Neural-network predictions for possibly hypothetical materials

At the ML-r2SCAN level, Lu<sub>3</sub>Si<sub>5</sub> deposited on CdSe (0001) shows an interfacial energy of -0.93 J/m².
According to ML-r2SCAN, ScP on InAlP2(110) has an interfacial energy of 0.71 J/m².
At the ML-r2SCAN level, Zr<sub>2</sub>Si deposited on In<sub>2</sub>AsP (001) shows an interfacial energy of -0.17 J/m².
At the ML-r2SCAN level, TiB<sub>2</sub> deposited on ZnSe (110) shows an interfacial energy of 1.95 J/m².
At the ML-r2SCAN level, Y<sub>5</sub>Ge<sub>3</sub> deposited on GaAs (100) shows an interfacial energy of -0.92 J/m².
At the ML-r2SCAN level, RhO<sub>2</sub> deposited on 6H-SiC (0001) shows an interfacial energy of -4.77 J/m².
At the ML-r2SCAN level, Ni<sub>2</sub>B deposited on Ga<sub>2</sub>AsP (110) shows an interfacial energy of 1.17 J/m².
According to ML-r2SCAN, ScIn<sub>3</sub> deposited on Si (111) has an interfacial energy of 0.59 J/m².
According to ML-r2SCAN, Hf<sub>2</sub>Au deposited on 4H-SiC (000-1) has an interfacial energy of 1.41 J/m².
According to ML-r2SCAN, PdGa<sub>5</sub> deposited on InAlP<sub>2</sub> (001) has an interfacial energy of 0.37 J/m².
According to ML-r2SCAN, TiRu deposited on BP (110) has an interfacial energy of 1.57 J/m².
At the ML-r2SCAN level, Rh<sub>3</sub>Te<sub>2</sub> deposited on 4H-SiC (000-1) shows an interfacial energy of 0.61 J/m².
According to ML-r2SCAN, Ti<sub>2</sub>Ga<sub>3</sub> deposited on ZnO (10-10) has an interfacial energy of -0.33 J/m².
At the ML-r2SCAN level, BeAu deposited on CdSe (10-10) shows an interfacial energy of 0.49 J/m².
According to ML-r2SCAN, Sc<sub>3</sub>Si<sub>5</sub> deposited on 4H-SiC (0001) has an interfacial energy of 1.32 J/m².
According to ML-r2SCAN, Gd<sub>5</sub>Si<sub>3</sub> deposited on GaSb (110) has an interfacial energy of -0.56 J/m².
According to ML-r2SCAN, VCoSi deposited on GaP (110) has an interfacial energy of 1.61 J/m².
At the ML-r2SCAN level, TiSb<sub>2</sub> deposited on AlGaAs<sub>2</sub> (110) shows an interfacial energy of 0.96 J/m².
According to ML-r2SCAN, Nb3Ge on Cd2SeTe(110) has an interfacial energy of 0.76 J/m².
At the ML-r2SCAN level, FeAl deposited on InGaP<sub>2</sub> (001) shows an interfacial energy of 0.69 J/m².
According to ML-r2SCAN, HfB<sub>2</sub> deposited on GaAs (110) has an interfacial energy of 1.78 J/m².
According to ML-r2SCAN, YRh<sub>2</sub> deposited on Cd<sub>2</sub>SeTe (110) has an interfacial energy of 0.07 J/m².
According to ML-r2SCAN, C49-TiSi2 on CdTe(110) has an interfacial energy of 0.98 J/m².
At the ML-r2SCAN level, Lu<sub>3</sub>Si<sub>5</sub> deposited on BeTe (110) shows an interfacial energy of -0.02 J/m².
According to ML-r2SCAN, AuGa<sub>2</sub> deposited on diamond (100) has an interfacial energy of 4.03 J/m².
At the ML-r2SCAN level, Ti deposited on AlAs (110) shows an interfacial energy of -0.29 J/m².
According to ML-r2SCAN, Pd<sub>5</sub>B<sub>2</sub> deposited on Ge (100) has an interfacial energy of 0.30 J/m².
At the ML-r2SCAN level, TiCo<sub>2</sub>Ga deposited on ZnO (0001) shows an interfacial energy of -0.98 J/m².
At the ML-r2SCAN level, Ta<sub>2</sub>AlC deposited on Si (100) shows an interfacial energy of 0.84 J/m².
At the ML-r2SCAN level, VN deposited on AlGaN<sub>2</sub> (000-1) shows an interfacial energy of 1.10 J/m².
At the ML-r2SCAN level, Sc<sub>5</sub>Sn<sub>3</sub> deposited on 6H-SiC (0001) shows an interfacial energy of 1.45 J/m².
At the ML-r2SCAN level, Au<sub>5</sub>Sn deposited on BAs (001) shows an interfacial energy of 0.33 J/m².